Machine-learning estimates, not calculations

[surrogate r²SCAN+rVV10] I4/m Nb5Se4(110) on Pnma Cr3C2(101): work of separation = 2.2 J/m²
[surrogate r²SCAN+rVV10] MgCu2-type HfMo2 (110)/tetragonal SmSF (001) junction (remark: this method failed a lab check: work of separation): work of separation = 2.3 J/m²
[surrogate r²SCAN+rVV10] bct In (110)/tetragonal Ti5Te4 (110) junction: work of separation = 0.7 J/m²
[surrogate r²SCAN+rVV10] C2/m CoGe(100) on R-3m Y2C(10-14): work of separation = 3.2 J/m²